Machine-learning estimates, not calculations

formula, system, method, result
monoclinic HfO2, Be on Hf's site next to Sr on Hf's site, ML-HSE06, defect-pair binding energy for Be_Hf(0) + Sr_Hf(-1) → Be_Hf–Sr_Hf(-1) 2.15 eV
2H-AlN, iron substituting for aluminum next to a scandium atom occupying an aluminum site, estimated HSE06, equilibrium binding energy at mid-gap 0.05 eV